Neural-network predictions:

When Ca2Hg5Cu5O12H2Cl2 in R3m is calculated with ML-HSE06+D3, the predicted band gap is 2.19 eV.